Approximate values from a learned model for real and hypothetical materials (not calculations).

tetragonal Zr2Ti2BiAs [I4mm, tetragonal]
functional: ML-DFT-r2SCAN
estimated electronic band gap: 0.00 eV

amorphous Ga42In40Sn18 oxide
functional: ML-r²SCAN+rVV10
remark: a learned potential made the glass
formation energy per atom (E_form): -1.86 eV atom⁻¹

triclinic AlH11RhC8N3O4 [P-1, triclinic]
functional: ML-DFT-r2SCAN
effective mass of a hole (m*_h): 6.9 m_0

Ba(N3)2 [P21/m], (011) surface, from the bulk band edges
functional: ML-DFT-r2SCAN
ionization energy: 6.37 eV

monoclinic RuSeO (20-1) surface [C2, monoclinic]
functional: ML-DFT-r2SCAN
ionization energy: 5.17 eV

orthorhombic Ta3Cu2AgPd3O18 [Amm2, orthorhombic]
functional: ML-DFT-r2SCAN
free-carrier plasma frequency: 0.97 eV

ScTe [P63/mmc]
functional: ML-r²SCAN, quasi-harmonic to first order
direction-averaged linear expansion coefficient α_L(300 K) computed with the r2SCAN functional: 13.4 ×10⁻⁶ K⁻¹

LaAl0.75Sc0.25O3/KTa0.75Sb0.25O3 on NaNbO3(001)
functional: an ML model of a dielectric-dependent hybrid + spin-orbit coupling
remark: this method failed a lab check
VBM of LaAl0.75Sc0.25O3 relative to KTa0.75Sb0.25O3: 0.43 eV

orthorhombic SrB2O4 [Pbcn, orthorhombic]
functional: ML-DFT-r2SCAN
clamped-ion dielectric permittivity ε(∞): 2.63

strontium(0001)/TiW(110) [bcc (110)] interface
functional: ML-r²SCAN+rVV10
remark: this method failed a lab check
separation work: 1.93 J/m2

As in Ni at 500 K
functional: ML-DFT-r2SCAN
grain boundary segregation free energy: -0.65 eV

Fm-3m LaP(100) on Fm-3m BaSe(100)
functional: ML-r²SCAN+rVV10
remark: this method failed a lab check
separation work: 0.62 J/m2